# ML estimates for real and hypothetical materials (not first-principles results)

[ML-r²SCAN+U] AlLaF₆ (Fm3̄m): average electron effective mass = 16 mₑ
[ML-r2SCAN] Ga₂InCr₆S₁₂ (Fd3̄m) (remark: without LO-TO splitting): maximum zone-center phonon frequency (no LO-TO splitting) = 368 cm⁻¹
[ML-HSE06 + SOC] AlAs0.0625P0.9375/In0.25Ga0.75As0.5P0.5 on GaAs(001) (remark: this method failed a lab check): VBO (AlAs₀.₀₆₂₅P₀.₉₃₇₅ relative to In₀.₂₅Ga₀.₇₅As₀.₅P₀.₅) = -0.7 eV
[ML-r2SCAN] K₂S₂Se₆ (P321): average electron effective mass = 0.6 mₑ
[ML-r2SCAN] H-terminated diamond(111)/ScCu₂Ga interface: energy per unit interface area = 0.1 J/m^2
[ML-r2SCAN] Hf3Mn on amorphous SiO2 (remark: a learned potential made the glass; this method failed a lab check): effective work function = 3.7 eV
[ML-HSE06] V₂CuO₆ (P1̄): high-frequency relative permittivity = 4.4
[ML-r²SCAN+D4] SbB₃O₆ (P2₁3), (201) surface plane: ionization potential (IP) = 7.2 eV
[ML-r²SCAN with HSE06 band edges] AuCu on 6H-SiC(000-1) (remark: this method failed a lab check): φ_Bn = 1.1 eV
[ML-r2SCAN] Mg4SbI5 (P21/m): shear modulus μ = 11 GPa
[ML-HSE06] Ba3SrMg2W2O12 (P1): high-frequency relative permittivity = 4.0
[an ML model of the study of adsorption in HSE06 (starting from r²SCAN's structures)] CrNa₂N₂ (Ibam), (121) surface plane: E_ads(H) from HSE06 = -0.5 eV